Values estimated by a neural network for materials that may not exist (not calculations)

orthorhombic Cs$_2$AuSb$_2$ (Cmcm) | ML-r2SCAN and r2SCAN+rVV10 | static k value: 11.2
monoclinic MgVO$_4$ (Cm) | ML-r2SCAN+U (remark: without LO-TO splitting) | ω$_{max}$(Γ): 1123 cm^-1